amorphous Ti47Si32Fe14La7 oxide | ML-r²SCAN with HSE06's shift (remark: a learned potential made the glass; this method failed a lab check) | estimated optical band gap (Tauc) 4.26 eV
VO2(IO3) in P2 | ML-DFT (r2SCAN) | heat of formation -1.36 eV per atom
Ge (germanium) in R-3m, dilute Sr dopant | ML-r²SCAN+rVV10 | solution enthalpy referenced to the pure solute element 1.21 eV
MgSO3 in Pnma | ML-DFT (r2SCAN) | shear modulus G 61 GPa
ZnGa<sub>2</sub>O<sub>4</sub>(111)/RuP<sub>2</sub>(010) junction | ML-r²SCAN+rVV10 with HSE06 band edges | valence band discontinuity ΔE<sub>v</sub> (positive if higher in ZnGa<sub>2</sub>O<sub>4</sub>) -2.03 eV
Sn<sub>4</sub>SbPTe<sub>4</sub> in C2/m | ML-hybrid DFT (HSE06) | estimated band gap 0.00 eV
(011)-oriented Li<sub>3</sub>Sn<sub>2</sub>Ge<sub>2</sub>Te<sub>2</sub> surface in Immm | ML-r²SCAN+rVV10 | E<sub>vac</sub> − E<sub>F</sub> 4.23 eV
KH<sub>2</sub>F<sub>3</sub> in P2<sub>1</sub>2<sub>1</sub>2<sub>1</sub> | ML-DFT (r2SCAN) | shear modulus G 8.7 GPa
glassy Si<sub>0.84</sub>La<sub>0.11</sub>Ti<sub>0.05</sub>O<sub>1.945</sub> | ML-DFT (r2SCAN) (remark: a learned potential made the glass) | energy of formation (E<sub>form</sub>) -3.02 eV per atom
K(110) in contact with BaF<sub>2</sub>(110) | ML-r²SCAN+rVV10 (remark: this method failed a lab check) | W<sub>sep</sub> 0.29 J/m^2
Ba<sub>2</sub>LuNpO<sub>6</sub> in Fm-3m | ML-DFT (r2SCAN) | average electron effective mass 18.3 m_e
Hg<sub>2</sub>Pt<sub>3</sub>WSe<sub>2</sub>O<sub>14</sub> in Pbcn | ML-DFT (r2SCAN) | bulk modulus K 77 GPa
P-3m1 Mg3Nb6O11(11-20) on I-42d AgInTe2(001) | ML-r²SCAN+rVV10 with HSE06 band edges | valence band discontinuity ΔE<sub>v</sub> (positive if higher in Mg<sub>3</sub>Nb<sub>6</sub>O<sub>11</sub>) -0.17 eV
ZrSiSe in P4/nmm, (001) surface | ML-r²SCAN+rVV10 | surface energy γ 0.30 J/m^2
LaCoInO5 in P-1, In and Co on each other's sites, charge: 0 | ML-DFT (r2SCAN) | formation energy of a pair of neighbouring anti-site defects 1.20 eV
Sc<sub>2</sub>O<sub>3</sub> (scandium(III) oxide) in Pbcn, (110) facet | ML-DFT (r2SCAN) | ionisation energy 6.12 eV
Al<sub>4</sub>As<sub>3</sub>P in P-43m, P on the Al site | ML-DD-RSH-CAM (remark: further charges may be stable) | (+1/0) defect level above the top of the valence band 1.50 eV
MgCd<sub>4</sub>Te<sub>5</sub> in I-4 | ML-DFT (r2SCAN) | ε<sub>elec</sub> from r2SCAN 6.82
O3-cobalt(IV) oxide | ML-hybrid DFT (HSE06) | ε<sub>inf</sub> 7.75
Zn<sub>4</sub>B<sub>6</sub>O<sub>12</sub>S in I-43m | ML-DFT (r2SCAN) | ε<sub>inf</sub> 3.26
glassy La<sub>0.44</sub>Nb<sub>0.38</sub>Ta<sub>0.18</sub>O<sub>2.06</sub> | ML-r²SCAN+rVV10 (remark: a learned potential made the glass) | formation energy relative to the pure elements -3.33 eV per atom
amorphous Ge12Sb10Ga9Se69 | ML-r²SCAN+D3 (remark: a learned potential made the glass) | estimated electronic band gap ignoring tail states 1.55 eV
amorphous Zr<sub>0.7</sub>Mg<sub>0.3</sub>O<sub>1.7</sub>/1L WS<sub>2</sub> gate stack | ML-r²SCAN with hybrid band edges (remark: a learned potential made the glass; this method failed a lab check) | electron barrier height 2.06 eV
glassy P<sub>0.41</sub>Si<sub>0.39</sub>Zr<sub>0.2</sub>O<sub>2.205</sub> | ML-r²SCAN with HSE06's shift (remark: a learned potential made the glass; this method failed a lab check) | estimated optical band gap (Tauc) 5.98 eV